Task: estimate the ML model of the study of a defect (r2SCAN+rVV10, against HSE06's band edges) result for a Cu interstitial (Cuᵢ) in Li₉Ag₃As₄ (No. 121) (remark: further charges may be stable).
Answer: defect's formation energy in mid-gap, under the growth that favours it 1.78 eV

Q: What does ML-r2SCAN+rVV10 with HSE06 band edges give for Mg on In's site in In7AlP8 (F-43m) (in the growth that favours it most) (remark: further charges may be stable)?
A: The formation energy with Fermi level in mid gap is 0.35 eV.

Task: estimate the ML-r2SCAN with HSE06 band edges result for a native O interstitial (Oᵢ) in Si₂O₃Se (No. 8) (in the growth environment that most promotes this defect) (remark: further charges may be stable).
Answer: formation energy with Fermi level in mid gap 2.69 eV

Task: estimate the ML-r2SCAN with HSE06 band edges result for Ge vacancy in GeSiAs2 (R3m) (in the growth that favours it most) (remark: further charges may be stable).
Answer: formation energy with Fermi level in mid gap 1.56 eV

Task: estimate the ML-r2SCAN with HSE06 band edges result for Nd on Zn's site in Cd2ZnGeSe4 (I-42m) (in the growth that favours it most) (remark: further charges may be stable).
Answer: formation energy with Fermi level in mid gap 1.60 eV

Q: What does ML-r2SCAN with HSE06 band edges give for an O vacancy (VO) in Mn₂WO₄ (No. 15) (in the growth environment that most promotes this defect) (remark: further charges may be stable)?
A: The formation energy with Fermi level in mid gap is 2.03 eV.

Task: estimate the ML-r2SCAN+rVV10 with HSE06 band edges result for Te vacancy in Cs2Ga2TeO3 (C2) (in the growth that favours it most) (remark: further charges may be stable).
Answer: formation energy with Fermi level in mid gap 1.25 eV

Task: estimate the ML-r2SCAN with HSE06 band edges result for Tc on Ta's site in MgTa2O6 (P42/mnm) (in the growth that favours it most) (remark: further charges may be stable).
Answer: formation energy with Fermi level in mid gap 0.32 eV

Task: estimate the ML model of the study of a defect (r2SCAN, against HSE06's band edges) result for a H interstitial (Hᵢ) in ordered Ga₀.₅Al₁.₅O₃ (No. 7) (remark: further charges may be stable).
Answer: defect's formation energy in mid-gap, under the growth that favours it 1.39 eV

Q: What does ML-r2SCAN+rVV10 with HSE06 band edges give for an Al interstitial (Alᵢ) in MgGeTe₂ (No. 166) (in the growth environment that most promotes this defect) (remark: further charges may be stable)?
A: The formation energy with Fermi level in mid gap is 1.44 eV.

Q: What does ML-r2SCAN+rVV10 with HSE06 band edges give for substitutional F on the Te site (FTe) in Ga₂TeS₂ (No. 109) (in the growth environment that most promotes this defect) (remark: further charges may be stable)?
A: The formation energy with Fermi level in mid gap is 1.99 eV.

Task: estimate the ML-r2SCAN with HSE06 band edges result for an Ag vacancy (VAg) in AgGeSnP₃ (No. 8) (in the growth environment that most promotes this defect) (remark: further charges may be stable).
Answer: formation energy with Fermi level in mid gap 0.49 eV

Q: What does ML-r2SCAN with HSE06 band edges give for substitutional vanadium on the H site in H₄C₅N₂ (No. 2) (in the growth environment that most promotes this defect) (remark: further charges may be stable)?
A: The formation energy with Fermi level in mid gap is 4.31 eV.

Task: estimate the ML model of the study of a defect (r2SCAN, against HSE06's band edges) result for Fe on Hf's site in Hf2(CN2)N2 (P-3m1) (remark: further charges may be stable).
Answer: defect's formation energy in mid-gap, under the growth that favours it 2.24 eV

Q: What does ML-r2SCAN with HSE06 band edges give for substitutional Cl on the O site (ClO) in La₂O₃ (lanthanum oxide) (No. 206) (in the growth environment that most promotes this defect) (remark: further charges may be stable)?
A: The formation energy with Fermi level in mid gap is -0.15 eV.

Q: What does ML-r2SCAN with HSE06 band edges give for substitutional Sr on the Ca site (SrCa) in Mg₃CaO₄ (No. 221) (in the growth environment that most promotes this defect) (remark: further charges may be stable)?
A: The formation energy with Fermi level in mid gap is 1.06 eV.